crystal, symmetry, method, remark, result
ScBeC, "Cmcm, orthorhombic", ML-r2SCAN meta-GGA, "probably metallic, and in good metals electrons carry most of the heat", theoretical minimum κL 2.33 W/mK
RuP2O7, "I212121, orthorhombic", ML-r2SCAN meta-GGA, -, magnetisation μ0M 0.001 T